These calculated values have been blurred a little, so none is exact.

For Ca hopping between interstitial positions in orthorhombic F$_{3}$Y (q = +2), approximate r2SCAN gives the upper limit on E$_{mig}$ for 3D diffusion as about 1.92 eV.
Question: For substitutional Te on the N site at the AlN/GaN(0001) interface (2.85 x 10^14 cm^-2), what is the dopant energy on the N sublattice deep inside AlN, relative to the primary interface site in approximate HSE06? Answer: about 1.1 eV.
Property: Q (diffusion); system: vacancy-mediated Mo diffusion on the Ta sublattice in bcc Ta; approximate r2SCAN value: 4.56 eV.
Next is Ni dissolved in Rh at 450 K, where approximate r2SCAN puts the free energy of solute segregation to grain boundaries at about -0.1 eV.
Estimated pair binding energy (neutral pair from neutral constituents, > 0 is attractive) for P at the Si position adjacent to a missing O atom in zircon (O$_{4}$SiZr) (approximate HSE06): 2.17 eV.
Approximate HSE06 segregation energy from bulk Si$_{0.75}$Ge$_{0.25}$ for Sn in place of Ge or Si at the interface of Si0.75Ge0.25 on Si(110) (1.19×10¹⁴ per cm²) (remark: the alloy is an ordered stand-in): about -0.08 eV.
Using approximate HSE06, we find that the E(+5/+3) - E$_{VBM}$ for C on O's site next to Ca on Al's site in α-Al2O3 (R-3c) (remark: C_O–Ca_Al(+5) may not be converged; the host may rearrange around C_O–Ca_Al(+3)) is about 2.29 eV.
We consider In for Ge in plane 3 (site 4, with 3 Ge and 1 Si as neighbours) at a contact of amorphous Ti0.33(Si,Ge)0.67 on Si0.5Ge0.5, sample 3, for which the approximate r2SCAN (VASP, relaxed, spin orbit: False) change in electron Schottky barrier height is 0.84 eV.
Estimated E$_{CBM}$ - E(+1/0) for Lu at the Hf position adjacent to Lu at the Hf position in monoclinic HfO$_{2}$ (P2$_{1}$/c) (remark: the host may rearrange around Lu_Hf–Lu_Hf(+1); a lower state of Lu_Hf–Lu_Hf(+1) may be missing; the host may rearrange around Lu_Hf–Lu_Hf(0)) (approximate HSE06): 5.86 eV.
[approximate r2SCAN (VASP, unrelaxed)] The change in electron Schottky barrier height for B for Si in plane 3 (site 2, with 2 Ge and 2 Si as neighbours) at a contact of amorphous Ti0.62(Si,Ge)0.38 on Si0.5Ge0.5, sample 1 is about 0.36 eV.
System: Cmcm NiB(010) on F-43m CdS(100) (remark: this method failed a lab check: a barrier's change between two metals on one substrate); functional: approximate r2SCAN+rVV10 with HSE06 band edges; Schottky barrier height for holes: 1.99 eV.
For F on O's site next to a vacancy of Ge in rutile GeO2 (P42/mnm) (remark: F_O–v_Ge can rearrange into a lower defect), the energy of the lowest-lying structure found with net charge -3 and pair distance 4.41 Å, referenced to the closest pair expected from approximate r2SCAN is about 1.4 eV.
With approximate r2SCAN, the migration barrier E$_{m}$ in the [1 2 $\bar{1}$] direction for Ni hopping between interstitial positions in rhombohedral AlLaO$_{3}$ (q = +2) (remark: At the highest saddle the closed shell isn't the lowest electronic state; If the spin changes on the way, to 2 unpaired electrons, the barrier in r2SCAN could be as low as 2.36 eV; If the spin changes on the way, to 2 unpaired electrons, the barrier in HSE06 could be as low as 2.08 eV) is 2.91 eV.
Going by approximate r2SCAN (VASP, relaxed, force limit: 0.01, spin orbit: False), the segregation energy E$_{seg}$ from the bulk for In for Si in plane 3 (site 4, with 4 Si as neighbours) at a contact of amorphous Ti0.62Si0.38 on Si, sample 1 should be about -0.9 eV.
The approximate dielectric-dependent hybrid with spin–orbit coupling result for the valence band lineup (first layer measured from the second layer) of the BaGe$_{0.5}$Ti$_{0.5}$O$_{3}$/LaIn$_{0.5}$Ga$_{0.5}$O$_{3}$ interface, coherently strained to (001)-oriented LaScO$_{3}$ is about 0.29 eV.
